{"compound": "trigonal Li2BaSe2", "space_group": "P-3m1", "method": "ML-HSE06", "estimated bandgap [eV]": 3.34}
{"compound": "SrHg", "space_group": "Pm-3m", "method": "ML-r2SCAN", "ΔEf [eV/atom]": -0.59}
{"compound": "monoclinic Bi2ScS4Br", "space_group": "C2/m", "system": "(20-1) face", "method": "ML-r2SCAN+D4", "specific surface energy [J m-2]": 0.30}
{"compound": "trigonal KAgV2Te2O12", "space_group": "P-3", "method": "ML-HSE06", "electronic contribution to the dielectric constant": 4.04}